Q: What does ML-DFT-r2SCAN give for Ag4NaPu3O12 (Im-3m, cubic)?
A: The gap to the next-higher conduction band in the same spin channel is 0.04 eV.